| Compound | Functional | Remark | Result |
|---|---|---|---|
| RhPb₂ on top of GaAs(110) | ML-r²SCAN | - | areal energy density of the interface 0.61 J/m² |
| Ga₀.₄Ge₀.₂₉Ag₀.₁₇Se₀.₁₄ glass | ML-r2SCAN+rVV10 | a learned potential made the glass | elastic modulus (E) 64 GPa |